Crystal & Symmetry & Case & Functional & Ionization potential [eV] \\
\hline
lutetium disilicate & C2/c & (1 1 $\bar{1}$) slab & ML-r²SCAN+rVV10 & 7.15 \\
AgCd$_4$I$_5$ & I$\bar{4}$ & (1 2 0) slab & ML-r²SCAN & 5.62 \\
Ba2MnTe3 & Pnma & (001) surface & ML-r²SCAN & 4.54 \\
ordoñezite (zinc antimonate) & - & (1 1 0) slab & ML-r²SCAN & 7.69 \\
RbBeAlAs$_2$ & I$\bar{4}$m2 & (0 0 1) slab & ML-r²SCAN+rVV10 & 1.32 \\
Ag$_2$Mn$_3$Ga$_2$S$_2$Cl$_6$ & P$\bar{1}$ & (1 0 $\bar{1}$) slab & ML-r²SCAN & 5.59 \\
RbVN$_2$ & Pbca & (0 0 1) slab & ML-r²SCAN & 3.20 \\
Be$_3$ZnPo$_4$ & P3m1 & (11$\bar{2}$0) slab & ML-r²SCAN+rVV10 & 4.94 \\
ordered MgIn$_{0.25}$Ga$_{1.75}$O$_4$ & P$\bar{3}$ & (10$\bar{1}$0) slab & ML-r²SCAN & 6.57 \\
BiMgIO6 & P312 & (11-20) surface & ML-r²SCAN & 6.97 \\
inverse spinel cadmium thioindate & Imma & (1 0 0) slab & ML-r²SCAN & 6.19 \\
Ba$_6$Lu$_2$Ti$_4$VO$_{19}$ & P6$_3$/mmc & (20$\bar{2}$1) slab & ML-r²SCAN+U & 3.66 \\
Rb$_2$In$_2$Sb$_2$O$_7$ & P$\bar{3}$m1 & (10$\bar{1}$3) slab & ML-r²SCAN & 4.73 \\
Zn2Si2SbP3 & C2 & (001) surface & ML-r²SCAN & 4.88 \\
silicon(IV) selenide & Ibam & (0 1 0) slab & ML-r²SCAN & 6.01 \\
Mg$_2$TiCuF$_{11}$ & P$\bar{4}$m2 & (0 0 1) slab & ML-r²SCAN & 9.56 \\
ordered Cs$_{0.25}$K$_{0.75}$Li$_3$SiO$_4$ & I4/m & (0 0 1) slab & ML-r²SCAN & 4.41 \\
Sr$_2$CrF$_4$ & P2$_1$/c & (1 0 $\bar{2}$) slab & ML-r²SCAN & 2.52 \\
RaAg$_2$SiSe$_4$ & I222 & (0 1 0) slab & ML-r²SCAN & 5.14 \\
arsenic & Ia$\bar{3}$ & (2 1 1) slab & ML-r²SCAN & 5.08 \\
Ag$_2$ZnH$_4$ & I$\bar{4}$ & (0 0 1) slab & ML-r²SCAN & 5.46 \\
PdAs$_2$F$_8$ & C2/m & (1 0 1) slab & ML-r²SCAN+rVV10 & 7.95 \\
Ag$_2$HgSnS$_4$ & I$\bar{4}$ & (1 0 0) slab & ML-r²SCAN+rVV10 & 5.83 \\
MgPNS$_2$ & I$\bar{4}$ & (1 0 0) slab & ML-r²SCAN & 6.36 \\
VWF$_6$ & R$\bar{3}$ & (01$\bar{1}$2) slab & ML-r²SCAN & 5.00 \\
NaYTe2 & R-3m & (0001) surface & ML-r²SCAN+rVV10 & 3.32 \\
CaGd$_2$Co$_2$ThO$_8$ & P4/mmm & (1 0 3) slab & ML-r²SCAN & 4.33 \\
BaVSiO4 & Pnma & (100) surface & ML-r²SCAN & 1.93 \\
CsCuTiSeS$_2$ & P2$_1$ & (1 0 1) slab & ML-r²SCAN+rVV10 & 4.33 \\
WO(P2O7) & Pnma & (100) surface & ML-r²SCAN+rVV10 & 8.96 \\
SiSbAs & Pbam & (1 0 0) slab & ML-r²SCAN & 5.09 \\
NaSrSb & P6$_3$/mmc & (10$\bar{1}$4) slab & ML-r²SCAN & 3.27 \\